Estimates for ideal, clean interfaces

film of ScRh₃(100) on ZrMo₂O₈(001) | ML-estimated r²SCAN+rVV10 (remark: this method failed a lab check: work of separation) | work of separation 2.1 J/m²
Fm-3m LaSe(100) on Fm-3m Au(100) | ML-estimated r²SCAN+rVV10 | work of separation 2 J/m²
film of NbO(100) on NbRu(101) | ML-estimated r²SCAN+rVV10 | work of separation 4.7 J/m²
film of TaP(103) on HfN(100) | ML-estimated r²SCAN+rVV10 | work of separation 2.3 J/m²
film of Zr₂Se(010) on Zn(0001) | ML-estimated r²SCAN+rVV10 | work of separation 2.1 J/m²
film of Ti(0001) on Ag₂SO₄(001) | ML-estimated r²SCAN+rVV10 (remark: this method failed a lab check: work of separation) | work of separation 3 J/m²
film of AgCuS(010) on CsCl(100) | ML-estimated r²SCAN+rVV10 | work of separation 0.5 J/m²
film of Ba₂PbO₄(110) on YNiSb(100) | ML-estimated r²SCAN+rVV10 | work of separation 2.4 J/m²
film of YCu₅(101̄0) on Ti₂GaN(0001) | ML-estimated r²SCAN+rVV10 | work of separation 3.7 J/m²
film of Al₃Sc(111) on SnO(001) (litharge type) | ML-estimated r²SCAN+rVV10 (remark: this method failed a lab check: a work of adhesion's change between two substrates) | work of separation 0.7 J/m²
film of V₃Sb(111) on MgAu(111) | ML-estimated r²SCAN+rVV10 | work of separation 2.7 J/m²
film of Ti₂AlN(0001) on trigonal GeO₂(011̄1) | ML-estimated r²SCAN+rVV10 (remark: this method failed a lab check: work of separation) | work of separation 4.9 J/m²